Surrogate-model predictions

Formula  Method  Remark  Result
Ag(111)–NiGe(210) interface  surrogate r2SCAN+rVV10  this method has passed no lab check, and failed one on pairs that react  interface separation energy 1.88 J m-2
I4/mcm Hf2Ge(112) on F-43m CdTe(111)A  surrogate r2SCAN+rVV10  this method failed a lab check: work of separation  work of separation per unit area 1.55 J m-2
Tl(0001)–ThO₂(110) interface  surrogate r2SCAN+rVV10  this method failed a lab check: a work of adhesion's change between two substrates  interface separation energy 0.63 J m-2
ZrTe₃(001) [P2₁/m] grown on LaS(100) [Fm3̄m]  surrogate r2SCAN+rVV10  -  work of separation per unit area 1.37 J m-2
Pm-3m ScRh3(100) on P63/mmc Zn(0001)  surrogate r2SCAN+rVV10  -  work of separation per unit area 3.68 J m-2
Fm-3m Yb(100) on P-6m2 WC(10-10)  surrogate r2SCAN+rVV10  -  work of separation per unit area 2.89 J m-2
YbIn(110) [Pm3̄m] grown on Nb₂C(201) [Pnma]  surrogate r2SCAN+rVV10  -  work of separation per unit area 2.86 J m-2
Ti₅Al₂C₃(0001) [R3̄m] grown on CdSiAs₂(110) [I4̄2d]  surrogate r2SCAN+rVV10  this method failed a lab check: work of separation  work of separation per unit area 3.01 J m-2
NdB₆(111) [Pm3̄m] grown on NbSe₂(0001) [P6₃/mmc]  surrogate r2SCAN+rVV10  -  work of separation per unit area 0.85 J m-2
Tc(0001) [P6₃/mmc] grown on HfGeTe₄(010) [Cmc2₁]  surrogate r2SCAN+rVV10  this method failed a lab check: work of separation  work of separation per unit area 1.77 J m-2
B₆O(011̄2) [R3̄m] grown on CdP₂(010) [Pna2₁]  surrogate r2SCAN+rVV10  -  work of separation per unit area 1.65 J m-2
NiSi₂(111) [Fm3̄m] grown on Au(111) [Fm3̄m]  surrogate r2SCAN+rVV10  -  work of separation per unit area 2.32 J m-2
PdCu₃(100) [Pm3̄m] grown on CuBS₂(101) [I4̄2d]  surrogate r2SCAN+rVV10  this method failed a lab check: work of separation  work of separation per unit area 1.98 J m-2
Hf₂S(0001) [P6₃/mmc] grown on LiH(100) [Fm3̄m]  surrogate r2SCAN+rVV10  this method failed a lab check: work of separation  work of separation per unit area 1.27 J m-2
Dy(0001) [P6₃/mmc] grown on NdPt₂(110) [Fd3̄m]  surrogate r2SCAN+rVV10  -  work of separation per unit area 3.45 J m-2
MnPt(110) [P4/mmm] grown on PdHg(101) [P4/mmm]  surrogate r2SCAN+rVV10  -  work of separation per unit area 2.67 J m-2